ML-GW (G₀W₀@r²SCAN) gives TlLiBr₂ (#63) a predicted least direct gap of 5.08 eV.